Rough figures, taken from calculations and perturbed at random

At the approximate r²SCAN level, H hopping between interstitial positions in orthorhombic Si₂N₂O (q = +1) shows a migration energy barrier along the [0 0 1] direction of 1.54 eV. At the approximate r²SCAN level, diffusion of the Y_B-V_B complex in zinc-blende BN (q = -3) shows an E_mig for 3D diffusion of 5.11 eV. According to approximate HSE06, a pair made of a F-on-O substitution and an Y-on-Hf substitution in polar orthorhombic HfO₂ in #29 has a binding energy Eb (F_O⁺ + Y_Hf⁻ ⇌ (F_O-Y_Hf)⁰, positive means attraction) of 0.44 eV. According to approximate HSE06, Li on Ga's site next to S on N's site in wurtzite GaN in P63mc has a binding energy Eb (neutral defects, positive means attraction) of 3.46 eV.